Surrogate-model predictions

Within ML-predicted r2SCAN+rVV10, Ru(10$\bar{1}$0) [P6$_3$/mmc] deposited on Ta$_2$AlC(0001) [P6$_3$/mmc] is found to have a work of interfacial separation of 6.43 J/m^2.
Within ML-predicted r2SCAN+rVV10, YCu$_5$(10$\bar{1}$0) [P6/mmm] deposited on CaAg(010) [Cmcm] is found to have a work of interfacial separation of 1.99 J/m^2.
Within ML-predicted r2SCAN+rVV10, Ta$_2$C(0001) [P$\bar{3}$m1] deposited on ZrRu(111) [Pm$\bar{3}$m] is found to have a work of interfacial separation of 4.86 J/m^2.
Zr$_5$Te$_6$(10$\bar{1}$0) [P$\bar{3}$m1] deposited on RbTmS$_2$(0001) [R$\bar{3}$m] was studied in ML-predicted r2SCAN+rVV10 (remark: this method failed a lab check: work of separation), where its work of interfacial separation equals 0.34 J/m^2.
Within ML-predicted r2SCAN+rVV10, PrMg(110) [Pm$\bar{3}$m] deposited on TiC(100) [Fm$\bar{3}$m] is found to have a work of interfacial separation of 2.21 J/m^2.
Ru(0001) [P6$_3$/mmc] deposited on TlBiS$_2$(10$\bar{1}$1) [R$\bar{3}$m] was studied in ML-predicted r2SCAN+rVV10 (remark: this method failed a lab check: work of separation), where its work of interfacial separation equals 2.04 J/m^2.
NbN(100) [Fm$\bar{3}$m] deposited on SrGa$_4$(112) [I4/mmm] was studied in ML-predicted r2SCAN+rVV10, where its work of interfacial separation equals 1.44 J/m^2.
Sn(100)/X1 oxyorthosilicate-structured La$_2$SiO$_5$($\bar{1}$01) was studied in ML-predicted r2SCAN+rVV10 (remark: this method failed a lab check: a work of adhesion's change between two substrates), where its work of separation (WoS) equals 0.52 J/m^2.